Learned estimates of DFT results for possibly hypothetical materials (not calculations):

| Formula | Space group | Theory | Remark | top zone-centre optical mode [cm-1] |
|---|---|---|---|---|
| GeBiBO4 | Im-3m | ML-r2SCAN0 | without LO-TO splitting | 1144 |
| monoclinic In2TlLa3Se9 | P21/c | ML-DFT (r2SCAN) | without LO-TO splitting | 237 |
| tetragonal Ni2Ba3O5 | P4/nmm | ML-r2SCAN+U | without LO-TO splitting | 573 |
| tetragonal MgIn2S4 (magnesium indium sulfide) | I-4c2 | ML-DFT (r2SCAN) | without LO-TO splitting | 365 |
| PtIn4 | I4/mmm | ML-DFT (r2SCAN) | without LO-TO splitting | 164 |
| monoclinic Mg2NaTeHS2 | C2/c | ML-r2SCAN+rVV10 | without LO-TO splitting | 1770 |
| cubic MgLu2S4 | Fd-3m | ML-DFT (r2SCAN) | without LO-TO splitting | 350 |
| rhombohedral VBSe3 | R-3c | ML-PBEsol+U | without LO-TO splitting | 720 |
| BaSO4 | I41/a | ML-PBE0 | without LO-TO splitting | 1154 |
| tetragonal CrNbO4 (chromium niobate) | I41md | ML-DFT (r2SCAN) | without LO-TO splitting | 834 |
| monoclinic HfCaLi2O4 | P21/c | ML-DFT (r2SCAN) | without LO-TO splitting | 715 |
| tetragonal NiZnGeO4 | P4122 | ML-r2SCAN+U | without LO-TO splitting | 721 |
| triclinic WMg3P4 | P-1 | ML-DFT (r2SCAN) | without LO-TO splitting | 452 |
| triclinic MnB2Te4 | P-1 | ML-r2SCAN+U | without LO-TO splitting | 674 |
| orthorhombic TaAu3Te2S2 | Cmm2 | ML-DFT (r2SCAN) | without LO-TO splitting | 372 |
| rhombohedral InSc3Se6 | R3 | ML-DFT (r2SCAN) | without LO-TO splitting | 274 |